Approximate values from a learned model for materials that may not exist (not first-principles results):

When amorphous silicon calcium oxynitride (Si0.93Ca0.07O1.175N0.503) is calculated with ML-r²SCAN+rVV10 (remark: a learned potential made the glass), the Young's modulus (Y) is 111 GPa. When amorphous Sn0.64Te0.25Al0.11O1.94 is calculated with ML-r²SCAN+rVV10 (remark: a learned potential made the glass), the Young's modulus (Y) is 103 GPa. When amorphous Hf55Ni45 oxide is calculated with ML-r²SCAN+rVV10 (remark: a learned potential made the glass), the Young's modulus (Y) is 136 GPa. We ran ML-r²SCAN+rVV10 on amorphous Si93B7 oxynitride with 36% N (remark: a learned potential made the glass) and found that its Young's modulus (Y) is 121 GPa. When amorphous N0.74Ta0.15W0.11 is calculated with ML-r2SCAN (remark: a learned potential made the glass; the modulus is about 15% above a fully relaxed glass's), the Young's modulus (Y) is 100 GPa. We ran ML-r²SCAN+rVV10 on amorphous Si-N (36 at.% N, balance Si, density 2.854 g/cm³) (remark: a learned potential made the glass) and found that its Young's modulus (Y) is 192 GPa. We ran ML-r2SCAN on amorphous Co–W–N (22 at.% Co, 14 at.% W and 64 at.% N) (remark: a learned potential made the glass; the modulus is about 15% above a fully relaxed glass's) and found that its Young's modulus (Y) is 103 GPa. We ran ML-r2SCAN on amorphous B0.44Fe0.3P0.26 (remark: a learned potential made the glass; the modulus is about 15% above a fully relaxed glass's) and found that its Young's modulus (Y) is 180 GPa. We ran ML-r²SCAN+rVV10 on amorphous La90Pd10 oxynitride with 29% N (remark: a learned potential made the glass) and found that its Young's modulus (Y) is 71 GPa. We ran ML-r²SCAN+rVV10 on amorphous C0.59Al0.41 (density 2.344 g/cm³) (remark: a learned potential made the glass) and found that its Young's modulus (Y) is 189 GPa. We ran ML-r²SCAN+rVV10 on amorphous Ga0.4Al0.32Nb0.28O1.78 (remark: a learned potential made the glass) and found that its Young's modulus (Y) is 105 GPa. When amorphous Zr0.58Al0.23Ta0.19O1.98 is calculated with ML-r²SCAN+rVV10 (remark: a learned potential made the glass), the Young's modulus (Y) is 133 GPa.